However they are worded, all statements below give machine-learned estimates of the named method's results, not calculations or measurements. Some random noise has been added.

For the Au(111)/IrO2(110) (rutile structure) interface with Cl at an areal density of 2.5 nm^-2 (remark: this method has passed no lab check, and failed one on pairs that react), the ML-r2SCAN+rVV10 work of separation after relaxation is 1.0 J/m².
This section concerns silicon containing Cl at a site normally held by Si and interstitial Nb as nearest neighbours (remark: all defects neutral), whose binding energy in ML-HSE06 is 1.9 eV.
Note that the ML-r2SCAN relaxed film-substrate work of separation for an overlayer of Ag(001) on α-cristobalite-type SiO2(111) with 9.5 atoms/nm² of H at the buried interface (remark: not checked against measurements) is 0.68 J/m².
For the relaxed adhesion energy (work per area to split the interface, minimized over which surface keeps the impurity) for a layer of Ba(110) on a substrate of N-ended antiperovskite-type Ti3AlN(001) with 6.7 atoms of H per square nanometre sandwiched between them (remark: not checked against measurements), the ML-r2SCAN value is 1.10 J/m2.
As for the C-on-O substitution as a nearest neighbour of a single S atom replacing O in Ga2O3, the neutral-state binding energy with ML-HSE06 comes out at 0.00 eV.
Our ML-HSE06 estimate of the neutral complex binding energy for Cd substituting for Hf and Br at a site normally held by O on neighbouring sites in polar orthorhombic HfO2 is 5.87 eV.
According to ML-r2SCAN, the segregation energy per atom (most stable interface position minus a position inside the semiconductor) for the Zr interstitial at the CoSi/Si(110) interface (remark: an idealized interface) equals -3.67 eV.
According to ML-r2SCAN, the segregation energy (negative when the best interface site is more stable than a site inside the semiconductor) for an interface between Zr5Ge3 and Ge(110) containing substitutional Be on the Ge site (remark: an idealized interface) equals -1.0 eV.
In this work, the pair binding energy (energy of the isolated neutral defects minus that of the neutral pair) for a pair of adjacent defects in ZnO (P63mc) comprising Ca occupying one Zn site and one C atom in place of a host O atom at the ML-HSE06 level is -0.4 eV.
The ML-r2SCAN+rVV10 value of the relaxed work of adhesion for TiAl(101) in contact with HfO2(101) (tetragonal zirconia structure) across an interface containing F at a coverage of 0.36 ML (remark: this method failed a lab check: a work of adhesion's change between two substrates) is 1.13 J/m2.
Going by ML-r2SCAN+rVV10, the work of separation after relaxation for the Ga(010)/FeSi-type CoSi(001) interface with H at 4.2 atoms per nm² (remark: this method has passed no lab check, and failed one on pairs that react) should be about 1.91 J/m2.
